crystal & space group & system & theory & remark & result \\
\hline
La$_2$Pd$_2$O$_7$ & Fd$\bar{3}$m & - & ML-r²SCAN & - & band-gap shift per unit pressure 9 meV/GPa \\
Tl$_2$TcClF$_5$ & I4mm & - & ML-r2SCAN shifted to the HSE06 gap & - & predicted onset–gap separation (E$_{onset}$ − E$_{gap}$) 0.094 eV \\
Tl$_2$VBr$_4$F$_2$ & I4/mmm & - & ML-r2SCAN+rVV10 shifted to the HSE06 gap & - & refractive index perpendicular to the c axis at 589 nm 2.37 \\
Sr2CaO3 & P-3m1 & N on O's site, in the growth that favours it most & ML-r2SCAN with HSE06 band edges & further charges may be stable & formation energy (charge 0, Fermi level at VBM) 1.08 eV \\
PdPtAuSn & I$\bar{4}$m2 & - & ML-r²SCAN & - & interband contribution to ε$_2$ at 1 eV 16.4 \\
Be$_2$Sn$_2$AsP$_3$ & C2 & - & ML-r²SCAN & - & highest long-wavelength LO phonon frequency ω$_{LO}$ 567 cm-1 \\
Nb$_3$VO$_6$(SO$_4$)$_4$ & P1 & - & ML-r2SCAN+rVV10 & - & E$_{CB2}$ − E$_{CB1}$ 0.06 eV \\
LaMn$_2$GeP & I4mm & - & ML-r²SCAN & - & reflectivity at 633 nm 48.1 % \\
GaRh$_6$Au$_5$ & C2/m & - & ML-r²SCAN & - & reflectivity at 450 nm 60.1 % \\
CaSe$_3$ & C2 & point defect P$_{\mathrm{Se}}$, in the growth that favours it most & ML-r2SCAN with HSE06 band edges & further charges may be stable & formation energy (charge -1, Fermi level at VBM) 2.07 eV \\
MnIr$_3$ & Pmmm & - & ML-r²SCAN & - & L* 85.9 \\
Be$_3$HfTi$_2$N$_6$ & C2/m & - & ML-r²SCAN & - & sound velocity v$_T$ (shear mode) 4.94 km s⁻¹ \\